Q: What does ML-r2SCAN+U give for orthorhombic Pt2FeSbO8 (Cmmm)?
A: The effective mass of electrons is 1.2 mₑ.